{"compound": "Al1 B1 Sc1", "space_group": "Cmcm, orthorhombic", "system": "paired Al-on-Sc and Sc-on-Al antisites, charge: 0", "method": "ML-DFT (r2SCAN)", "antisite pair formation energy (nearby sites) [eV]": 2.73}
{"compound": "Y3AgIn3Ge2", "space_group": "P-62m", "method": "ML-DFT (r2SCAN)", "ΔHf [eV atom⁻¹]": -0.62}
{"compound": "Ag2 N2 Ni1 O10 P1", "space_group": "Cc, monoclinic", "method": "ML-DFT (r2SCAN)", "bulk modulus [GPa]": 56}
{"compound": "amorphous Si26Ge23Se51", "method": "ML-r2SCAN+D3", "remark": "a learned potential made the glass", "formation energy E_f [eV atom⁻¹]": -0.19}
{"compound": "Ca5 In6 Sc1", "space_group": "Immm, orthorhombic", "method": "ML-DFT (r2SCAN)", "rigidity modulus [GPa]": 22.8}
{"compound": "amorphous Si27Se73", "method": "ML-hybrid DFT (HSE06)", "remark": "a learned potential made the glass", "predicted E_gap (excl. tail states) [eV]": 2.83}
{"compound": "Cu3 In1 Mn2(10-11)", "space_group": "R-3m, rhombohedral", "method": "ML-DFT (r2SCAN)", "work function Φ [eV]": 4.11}
{"compound": "Os (0001)–1L WSSe (S side down) interface", "method": "ML-r2SCAN+rVV10 with HSE06 band edges", "remark": "this method failed a lab check", "n-type Schottky barrier height [eV]": 0.65}
{"compound": "As1 Ga1 Ni2", "space_group": "Pmmn, orthorhombic", "method": "ML-DFT (r2SCAN)", "rigidity modulus [GPa]": 54}
{"compound": "Nb3TaN4", "space_group": "Cmmm", "system": "neutral N vacancy, N-rich", "method": "ML-DFT (r2SCAN)", "formation enthalpy [eV]": 1.23}
{"compound": "GaAs0.9375P0.0625/In0.0625Al0.75Ga0.1875As0.8125P0.1875 interface, coherently strained to (001)-oriented GaAs", "method": "ML-HSE06+SOC", "remark": "this method failed a lab check", "conduction band discontinuity ΔEc (positive if higher in the second layer) [eV]": 0.12}
{"compound": "Cu/GaAs (001) stack", "method": "ML-DFT (r2SCAN)", "interfacial energy γ [J/m2]": 1.19}
{"compound": "PdSi/3C-SiC (110) stack", "method": "ML-r2SCAN with HSE06 band edges", "remark": "this method failed a lab check", "n-type Schottky barrier height [eV]": 0.62}
{"compound": "Pd2 Y1", "space_group": "I4/mmm, tetragonal", "system": "neutral V_Pd center, Pd-rich", "method": "ML-DFT (r2SCAN)", "formation enthalpy [eV]": 1.27}
{"compound": "Mg1 S6 Sr5", "space_group": "C2/m, monoclinic", "method": "ML-DFT (r2SCAN)", "high-frequency dielectric constant": 4.49}
{"compound": "non-crystalline H45B30N25 (2.270 g/cm3)", "method": "ML-DFT (r2SCAN)", "remark": "a learned potential made the glass", "static dielectric constant": 6.63}
{"compound": "Mn1 Pt2 S9 Y4", "space_group": "Aea2, orthorhombic", "method": "ML-DFT (r2SCAN)", "rigidity modulus [GPa]": 30.0}
{"compound": "BaHf0.75Ti0.25O3/KNbO3 interface, coherently strained to (001)-oriented LaLu0.75Y0.25O3", "method": "an ML model of a dielectric-dependent hybrid+SOC", "remark": "this method failed a lab check", "conduction band discontinuity ΔEc (positive if higher in the second layer) [eV]": -1.36}
{"compound": "ZrNi3/GaAs (110) stack", "method": "ML-DFT (r2SCAN)", "interfacial energy γ [J/m2]": 0.80}
{"compound": "Li3 Ni1 S1 Te1(101)", "space_group": "P21, monoclinic", "method": "ML-r2SCAN+rVV10", "specific surface energy [J/m2]": 0.48}
{"compound": "Ga2TeS2", "space_group": "I41md", "system": "interstitial S", "method": "ML-r2SCAN+rVV10 with HSE06 band edges", "remark": "further charges may be stable", "(+/0) charge transition level above the VBM [eV]": 0.32}
{"compound": "Cd1 S2 Sn1", "space_group": "Pmc21, orthorhombic", "method": "ML-r2SCANh", "static dielectric constant κ": 17.2}
{"compound": "Al1 Ge2 Mo3 Si3", "space_group": "C2, monoclinic", "method": "ML-DFT (r2SCAN)", "ΔHf [eV atom⁻¹]": -0.32}
{"compound": "KNaLiBaSnBi3", "space_group": "P3m1", "method": "ML-DFT (r2SCAN)", "ΔHf [eV atom⁻¹]": -0.64}